The following values are all machine-learning estimates of the named functional's results, rather than calculations or measurements. Some random noise has been added.

The surrogate r2SCAN number for the interfacial work of separation of the interface between Sb(0001) and CoSi2(111) (fluorite structure) containing S at 3.6 atoms per nm² (remark: not checked against measurements) is 0.2 J/m².
Method: surrogate r2SCAN; property: relaxed work of separation (impurity left on the energetically preferred surface); structure: Ag(111) on C49-type TiSi2(001) with P at an areal density of 8.4 nm^-2 where the two meet (remark: not checked against measurements); value: 0.85 J/m2.
In surrogate r2SCAN+rVV10, the relaxed work of separation associated with a layer of Cd(0001) on a substrate of lithium niobate-type LiTaO3(11-20) with C at 3.7 atoms per nm² sandwiched between them (remark: this method failed a lab check: a work of adhesion's change between two substrates) is 0.4 J/m².
What does surrogate r2SCAN give for the work of separation of Pt(111)/wurtzite-type ZnO(10-10) with 7.0 atoms/nm² of P between film and substrate (remark: not checked against measurements)? 0.7 J/m².
Next is In(101) on ZnO(11-20) (wurtzite structure) with 1.4e15 S atoms per square centimetre between them (remark: not checked against measurements), where surrogate r2SCAN puts the work of adhesion (energy per area to part the interface into relaxed surfaces, leaving the impurity where the energy is lower) at about 0.0 J/m².
Within surrogate r2SCAN, the interfacial work of separation (both surfaces relaxed, impurity retained by the one that binds it more strongly) for the Pd(001)-on-Sr-ended orthorhombic perovskite-type SrSnO3(010) interface carrying Mg at a coverage of 1/4 ML (remark: not checked against measurements) comes to about 1.4 J/m².
Checked the surrogate r2SCAN relaxed interfacial work of separation for Sb(0001) in contact with Re-ended ReB2(0001) (rhenium diboride structure) across an interface containing an amount of C equivalent to 0.57 ML (remark: not checked against measurements) and got 1.34 J/m2.
The short answer is that the surrogate r2SCAN+rVV10 work of separation (relaxed separated slabs minus the joined interface, per unit area, with the impurity on its preferred side) for Rh(001) in contact with X1 oxyorthosilicate-type La2SiO5(-101) across an interface containing Ti at 7.6 atoms per nm² (remark: this method failed a lab check: a work of adhesion's change between two substrates) is 1.9 J/m².
Going by surrogate r2SCAN, the relaxed separation work (lower of the values for leaving the impurity on the film or on the substrate) for Sb(0001) on CuAl2-type W2B(101) with a sheet density of 7.9e14 F atoms per cm² between them (remark: not checked against measurements) should be 0.1 J/m².
